# Values estimated by a neural network for materials that may not exist

We ran ML-HSE06 on Eu2SnS4 (P21, monoclinic) and found that its electronic permittivity is 5.69. When Cr(SeH)Se (Pnma) is calculated with ML-r2SCAN, the electron effective mass is 1.09 m_e. We ran ML-r2SCAN on Cs3SrAl3H8 (P-1) (remark: without LO-TO splitting) and found that its highest zone-center phonon is 1638 cm-1. We ran ML-r2SCAN on a (100)-oriented surface of Hg2Si3O8 (P4332, cubic) and found that its ionization potential is 6.73 eV. When a (001)-oriented surface of Zr2O(AsO4)2 (Cmce, orthorhombic) (from the bulk band edges) is calculated with ML-r2SCAN, the ionization potential is 7.90 eV. We ran ML-HSE06 on Bi3FeTa12O36 (P1, triclinic) and found that its predicted band gap is 3.71 eV. When BL DyGaS3 is calculated with ML-r2SCAN+rVV10 (remark: this method failed a lab check), the work of separation is 0.303 J/m². We ran ML-PBEsol + spin-orbit coupling on Sr6Hf3V3Cr2Se22 (R3m) and found that its resistivity at 300 K is 194 μΩ cm. When an amorphous SiO2/HfO2 stack with an oxide layer whose cations are 50% radium and 50% strontium at a combined areal density of 10.9×10¹⁴ cm⁻² is calculated with ML-r2SCAN (remark: a learned potential made the glass; this method failed a lab check; the HfO2 is largely crystalline), the threshold shift is -1.201 V. When LaRh(010)/NaBr(110) is calculated with ML-r2SCAN+rVV10 with HSE06 band edges (remark: this method failed a lab check), the electron barrier is 0.93 eV. We ran ML-r2SCAN on CaZr(AsO4)2·4H2O (P-1) (remark: without LO-TO splitting) and found that its highest zone-center phonon is 3708 cm-1. When a (11-1)-oriented surface of phoenicochroite (lead chromate oxide) is calculated with ML-r2SCAN+rVV10, the ionization potential is 5.46 eV.